To the reader: each result here is what a machine-learned model estimates the named functional would give, not a calculation or measurement. Some random noise has been added.

Checked the ML-estimated r2SCAN interfacial work of separation (both surfaces relaxed, impurity retained by the one that binds it more strongly) for a film of Au (111) on NiGe (011) (MnP structure) with 2.8 N atoms per square nanometre at the interface (remark: not checked against measurements) and got 1.3 J/m2.
Result for the interface between Ta (110) and WSi$_2$ (101) (molybdenum disilicide structure) containing a sheet density of 5.6e14 O atoms per cm² (remark: this method has passed no lab check, and failed one on pairs that react), ML-estimated r2SCAN+rVV10 level, relaxed work of separation (cost per unit area of detaching the film, with the impurity on the more favourable face): 2.0 J/m2.
The short answer is that the ML-estimated HSE06 E_b (positive if bound) for neutral defects for a vacancy of O next to interstitial Na in tetragonal SrTiO3 (I4/mcm) is 0.9 eV.
Here the interface segregation energy (referenced to the dopant inside the semiconductor, negative if the best interface site attracts it) for an interstitial Pt atom at the interface between YZn (relaxed from COD 1541248) and SiGe (001) (remark: an idealized interface) is given by ML-estimated r2SCAN as -2.5 eV.
